Output of a DFT surrogate for materials that may not exist (not calculations)

Q: What does ML-r2SCAN+rVV10 shifted to the HSE06 gap give for triclinic C₁₀H₁₃ClP₆O₃ (P1̄)?
A: The onset of direct absorption at 1 per μm is 5.06 eV.

Q: What does ML-r2SCAN+rVV10 shifted to the HSE06 gap give for K3Al2Tl12ZnSe16 (C2/m)?
A: The onset of direct absorption at 1 per μm is 0.98 eV.